Machine-learning estimates, not calculations

| Compound | Method | Remark | Work of separation [J/m²] |
|---|---|---|---|
| P-4m2 InGaSb2(001) [zincblende (100)] on Immm Na2PtO2(010) | estimated r²SCAN+rVV10 | - | 0.87 |
| SrWO4(001) (I41/a) covered by GaAs(100) (F-43m) | estimated r²SCAN+rVV10 | - | 0.8 |
| Ti2C(111) (Fd-3m) covered by Mg(10-11) (P63/mmc) | estimated r²SCAN+rVV10 | - | 2.67 |
| I41/amd YPO4(100) on Fm-3m Rb2SnCl6(111) | estimated r²SCAN+rVV10 | - | 0.57 |
| Pb(111)/W2B(101) | estimated r²SCAN+rVV10 | this method has passed no lab check, and failed one on pairs that react | 2.32 |
| Ag(111) (Fm-3m) covered by HfSi2(001) (Cmcm) | estimated r²SCAN+rVV10 | - | 2.08 |
| Ni3S2(10-11) (R32) covered by Pt3Ge(101) (I4/mcm) | estimated r²SCAN+rVV10 | - | 1.84 |
| AlF3(01-12) (R-3c) covered by BeSiN2(010) (Pna21) | estimated r²SCAN+rVV10 | - | 1.35 |